Calculated results with some random noise added

## monoclinic HfO2 (space group P21/c), Al on Hf's site next to F on O's site
approximate HSE06 results
+1/0 level relative to the VBM: 0.35 eV